According to ML-DFT (r2SCAN), Sr₂Ir₃Ga₂B₄ in Fmmm has a reflectance (650 nm) of 42.6 %.